Machine-learning estimates, not calculations

surrogate r2SCAN+rVV10 run on cubic MgPd(110)/monoclinic Pt₆Si₅(001) finished: work of separation = 2.87 J/m²
surrogate r2SCAN+rVV10 run on cubic PaIr₃(100)/orthorhombic CrB(111) finished: work of separation = 4.76 J/m²
surrogate r2SCAN+rVV10 run on W(100) [Im-3m]/rhombohedral Sb₂Te₃(0001) (remark: this method failed a lab check: work of separation) finished: work of separation = 2.73 J/m²
surrogate r2SCAN+rVV10 run on tetragonal FeNi(100)/cubic PrH₂(110) finished: work of separation = 2.42 J/m²
surrogate r2SCAN+rVV10 run on tetragonal Ga₂AsP(112) [zincblende (110)]/orthorhombic CaTiO₃(100) finished: work of separation = 1.27 J/m²
surrogate r2SCAN+rVV10 run on Pbcn V2C(110) on Fm-3m ThN(110) finished: work of separation = 3.55 J/m²
surrogate r2SCAN+rVV10 run on hexagonal Tc(10-10)/cubic Al(100) finished: work of separation = 4.19 J/m²
surrogate r2SCAN+rVV10 run on trigonal HfTe₂(0001)/cubic Mo(110) finished: work of separation = 1.47 J/m²
surrogate r2SCAN+rVV10 run on tetragonal Pb₂ZrTiO₆(100) [perovskite (110)]/cubic CsAu(110) finished: work of separation = 0.9 J/m²
surrogate r2SCAN+rVV10 run on cubic Na₃OCl(100)/cubic ZnSe₂(100) finished: work of separation = 1.1 J/m²
surrogate r2SCAN+rVV10 run on Fm-3m Co2MnGa(110) on I-42d CuGaSe2(110) (remark: this method failed a lab check: work of separation) finished: work of separation = 1.71 J/m²
surrogate r2SCAN+rVV10 run on rhombohedral NaNO₃(0001)/rhombohedral Y₆WO₁₂(10-11) finished: work of separation = 0.72 J/m²
surrogate r2SCAN+rVV10 run on orthorhombic Cu₃Sn(100)/cubic TmIn₃(111) finished: work of separation = 1.88 J/m²
surrogate r2SCAN+rVV10 run on Ca(001) bonded to B-ended MoB₂(0001) (remark: this method has passed no lab check, and failed one on pairs that react) finished: work of separation = 2.96 J/m²
surrogate r2SCAN+rVV10 run on Im-3m Ta(110) on I-42d AgGaTe2(110) (remark: this method failed a lab check: work of separation) finished: work of separation = 2.35 J/m²
surrogate r2SCAN+rVV10 run on Fm-3m CdF2(111) on Fm-3m NaF(100) finished: work of separation = 0.46 J/m²
surrogate r2SCAN+rVV10 run on P63/mmc Ta2GaC(0001) on Pm-3m ZrRu(100) finished: work of separation = 5.38 J/m²
surrogate r2SCAN+rVV10 run on tetragonal FePd(001)/tetragonal OsAl₂(001) (remark: this method failed a lab check: work of separation) finished: work of separation = 3.88 J/m²
surrogate r2SCAN+rVV10 run on hexagonal Mg(0001)/hexagonal Hf(10-10) finished: work of separation = 2.44 J/m²
surrogate r2SCAN+rVV10 run on cubic HoAs(100)/cubic LuPd(111) finished: work of separation = 1.81 J/m²
surrogate r2SCAN+rVV10 run on hexagonal Ti₂InN(10-10)/monoclinic Pt₆Si₅(001) finished: work of separation = 2.26 J/m²
surrogate r2SCAN+rVV10 run on cubic Mo(110)/cubic PbS(100) (remark: this method failed a lab check: work of separation) finished: work of separation = 2.63 J/m²
surrogate r2SCAN+rVV10 run on Fm-3m Rb2O(111) on P-3m1 SrMg2Sb2(0001) finished: work of separation = 1.27 J/m²
surrogate r2SCAN+rVV10 run on cubic TaN(100)/hexagonal YCu₅(0001) finished: work of separation = 2.17 J/m²
surrogate r2SCAN+rVV10 run on orthorhombic Cu₃Al(100)/cubic Cu(110) finished: work of separation = 2.96 J/m²
surrogate r2SCAN+rVV10 run on cubic TaC(100)/tetragonal K₂PdCl₄(201) (remark: this method failed a lab check: work of separation) finished: work of separation = 0.52 J/m²
surrogate r2SCAN+rVV10 run on cubic BeSe(110)/tetragonal AcOBr(001) finished: work of separation = 0.18 J/m²
surrogate r2SCAN+rVV10 run on hexagonal Pd₂Si(11-21)/monoclinic CoGe(100) finished: work of separation = 2.83 J/m²
surrogate r2SCAN+rVV10 run on cubic FeCo(110)/rhombohedral RbTmS₂(10-14) (remark: this method failed a lab check: work of separation) finished: work of separation = 1.66 J/m²
surrogate r2SCAN+rVV10 run on Na(110) bonded to HfSiO₄(101) (remark: this method failed a lab check: a work of adhesion's change between two substrates) finished: work of separation = 1.05 J/m²
surrogate r2SCAN+rVV10 run on rhombohedral Ga₂O₃(0001)/rhombohedral CdCl₂(0001) finished: work of separation = 0.27 J/m²
surrogate r2SCAN+rVV10 run on cubic TiPtSn(100)/cubic SrS(100) finished: work of separation = 1.1 J/m²